Estimates only: a machine-learned model predicted what each named method would give, and no value below is a calculation or measurement. Some random noise has been added.

[ML-hybrid DFT (HSE06)] The E_bind (energy released on pairing) for neutral pair from neutral constituents for the aluminum interstitial complexed with a substitutional sodium impurity in diamond-cubic germanium (Fd-3m) is 4.35 eV.
For a system consisting of the N interstitial added to the dopant-decorated vacancy BeV in Ge, the ML-hybrid DFT (HSE06) neutral-interstitial binding energy is about 3.8 eV.
Checked the ML-r2SCAN+rVV10 work of separation after relaxation for the Sc (0001)/B-terminated ZrB2 (0001) stack with a sheet density of 1.6e14 C atoms per cm² between the layers (remark: this method has passed no lab check, and failed one on pairs that react) and got 6.48 J m-2.
The binding energy (positive if they attract) (between neutral defects) obtained with ML-hybrid DFT (HSE06) for a complex of phosphorus replacing silicon and silver in an interstitial position in zinc-blende GeSi (chemically ordered alloy) is 0.2 eV.
In this work, the relaxed work of adhesion for the Ir (111)-on-B-terminated VB2 (0001) interface carrying a sheet density of 3.7e14 P atoms per cm² (remark: not checked against measurements) at the ML-DFT (r2SCAN) level is about 1.6 J m-2.
The value we adopt for the ML-r2SCAN+rVV10 relaxed adhesion energy (work per area to split the interface, minimized over which surface keeps the impurity) of Sn (100) on HfSi2 (111) with 6.1e14 Ti atoms per square centimetre trapped beneath the film (remark: this method has passed no lab check, and failed one on pairs that react) is 2.7 J m-2.
Modelling Cl on As's site next to Cu on Al's site in zinc-blende AlAs (F-43m) with ML-hybrid DFT (HSE06), one finds that the E_bind for neutral defects (positive if bound) is 2.7 eV.
In the ML-DFT (r2SCAN) description of one Bi atom in place of a host Ge atom placed at the Ni3Si-on-Ge (001) interface (remark: an idealized interface), the minimum segregation energy (interface minus semiconductor interior, at the most favourable site) is -1.91 eV.
For the Be_B-Ni_i associate in boron nitride (F-43m), we find the ML-hybrid DFT (HSE06) E_bind (positive = bound) for neutral defects to be 5.80 eV.
The value we adopt for the ML-hybrid DFT (HSE06) E_bind (isolated defects minus complex) for neutral pair from neutral constituents of a Pd–Mo defect pair (Pd_i–Mo_i) in silicon-I is 0.9 eV.
We report the ML-DFT (r2SCAN) segregation energy (best interface site versus semiconductor bulk, negative values favour pile-up) for interstitial Ag placed at the Zr (hcp)-on-Si (111) interface (remark: an idealized interface) as -2.28 eV.
With ML-DFT (r2SCAN), the interfacial segregation energy (energy at the preferred interface site, taking the semiconductor interior as zero) for interstitial Mn placed at the K-on-Si (001) interface (remark: an idealized interface) is -1.3 eV.
The ML-DFT (r2SCAN) number for the segregation energy per atom (most stable interface position minus a position inside the semiconductor) of the Ag interstitial where Be meets Si (110) (remark: an idealized interface) is -1.6 eV.
For the binding energy E$_{b}$ for neutral pair from neutral constituents (positive if bound) for interstitial silver next to interstitial molybdenum in tetragonal germania, the ML-hybrid DFT (HSE06) value is about 0.80 eV.
The ML-r2SCAN+rVV10 number for the relaxed adhesion energy (work per area to split the interface, minimized over which surface keeps the impurity) of Ce (001) on Zr-terminated ZrB2 (0001) with H at an areal density of 2.9 nm^-2 trapped beneath the film (remark: this method has passed no lab check, and failed one on pairs that react) is 2.6 J m-2.
The ML-DFT (r2SCAN) prediction for the work of separation (relaxed separated slabs minus the joined interface, per unit area, with the impurity on its preferred side) of Ni (111) on ZnAl2O4 (001) with 3.8 atoms of C per square nanometre between them (remark: not checked against measurements) is 1.26 J m-2.
